# A fitted model's guesses for materials that may not exist

crystal & symmetry & system & functional & remark & result \\
\hline
CsRb₃Sb₈F₂₈ & P-1, No. 2 & - & ML-r2SCAN & without LO-TO splitting & highest Γ-point phonon frequency 585 cm-1 \\
RbAgHfS₃ & P2₁/m, No. 11 & (30-1) surface plane & ML-r2SCAN & - & E_vac − E_VBM 3.7 eV \\